Estimates for ideal, clean interfaces

Task: estimate the estimated r2SCAN+rVV10 result for a TaIr3 (100)/Nb2AlC (0001) stack.
Answer: work of separation 6.65 J/m²

Q: What does estimated r2SCAN+rVV10 give for a strontium telluride (100)/4H silicon carbide (11-20) stack?
A: The work of separation is 0.74 J/m².